Estimated by a model fitted to DFT

formula; space group; system; functional; result
wurtzite ZnO; P63mc; Ga on O's site next to a vacancy of O; surrogate DFT-HSE06; complex binding energy (Ga_O^{•••} + V_O^{••} → (Ga_O-V_O)^{•••••}, positive if bound) -1.5 eV
monoclinic ZrO2; P21/c; C on Zr's site next to interstitial Cr; ML-DFT-HSE06; complex binding energy (C_Zr′′ + Cr_i^{×} → (C_Zr-Cr_i)′′, positive if bound) 2.59 eV
diamond cubic Si; Fd-3m; Pt on Si's site next to interstitial Co; surrogate DFT-HSE06; complex binding energy (Fermi level at the valence band maximum, positive if bound) 0.19 eV
ordered Hf0.5Zr0.5O2; Pc, No. 7; gallium–lanthanum defect pair (GaHf–LaHf), an ordered alloy; ML-predicted DFT-HSE06; complex binding energy (neutral defects, positive if bound) 1.11 eV